Output of a DFT surrogate for known or invented materials (not first-principles results):

Within ML-r2SCAN+U shifted to the HSE06 gap, Li4Zr3Mn2Ge3O16 (P-4) is found to have a lowest photon energy with direct absorption coefficient α_dir ≥ 1 μm⁻¹ of 4.54 eV.

RbKCd2P2 (P-3m1) was studied in ML-r2SCAN+rVV10, where its gravimetric heat capacity at constant volume (298 K) equals 0.346 J/(g K).

Within ML-r²SCAN, ScPdMgZn (F-43m) is found to have a spectral reflectance R(λ) at 550 nm of 39.6 %.

LiCaAsO4 (Pnma) was studied in ML-r²SCAN, where its vibrational Helmholtz energy A_vib at 298 K equals 44 meV per atom.

HfAgAu4 (C2/m) was studied in ML-r²SCAN, where its interband part of Im ε(ω) at a photon energy of 1 eV equals 21.4.

Within ML-r²SCAN, Sc2Pt4NiSi3 (P-4m2) is found to have an interband part of Im ε(ω) at a photon energy of 5 eV of 7.93.

V8FeCo3S24 (P4/mmm) was studied in ML-r2SCAN+rVV10, where its volume scaling exponent of the magnetic moment equals 1.23.

Within ML-r²SCAN, Te22Mo6Ru2W3 (R3) is found to have an absolute hydrostatic piezoelectric constant d_h of 0.77 pC/N.

Within ML-r2SCAN+rVV10, Mg (0001)/SiO2 (101) (α-cristobalite type) (remark: this method failed a lab check) is found to have a W_ad (capped at 2γ_metal) of 0.213 J m-2.

Within ML-r²SCAN, Ge5O(AsO4)6 (R-3) is found to have a wavenumber of the most intense infrared band of 847 cm-1.

CaYRh2Zn (Imm2) was studied in ML-r²SCAN, where its lightness in the CIE L*a*b* color space equals 74.6.

NaPb2GaBr6 (R3) was studied in ML-HSE06, where its estimated direct gap E_g,dir with spin-orbit coupling included equals 2.62 eV.

Within ML-r²SCAN, a neutral O vacancy in Ni7O2 (P21/c) (O-rich) is found to have a net moment change of 0.40 μB.

Within ML-r2SCAN+rVV10, Ag2ThBr8 (C2/m) is found to have a CB1–CB2 separation of 0.68 eV.

CoAu3Pd4 (P4/mmm) was studied in ML-r²SCAN, where its volume scaling exponent of the magnetic moment equals 0.22.

RaLa2MnS5 (I4/mcm) was studied in ML-r2SCAN+rVV10 shifted to the HSE06 gap, where its double refraction at long wavelengths equals 0.0241.